Within ML-DFT-r2SCAN, Pd₃Sn₄GaMg₄ [Fd3̄m, no. 227] is found to have a real part ε_1 of the complex permittivity for 633 nm light of -6.7.
Within ML-DFT-r2SCAN, NbTa₂TiAs₄ [Pmm2, no. 25] is found to have a real part ε_1 of the complex permittivity for 633 nm light of 4.9.
Within ML-DFT-r2SCAN, Ru₆Si [P2₁/m, no. 11] is found to have a real part ε_1 of the complex permittivity for 633 nm light of -7.2.
Ni₄Te₃IrO₁₆ [C2/m, no. 12] was studied in ML-r²SCAN+U, where its real part ε_1 of the complex permittivity for 633 nm light equals 4.9.